Estimates, from a fitted model

Ni₂Mg₃SrAs₂P₂ features an ML-estimated specific resistance of 54 μΩ cm.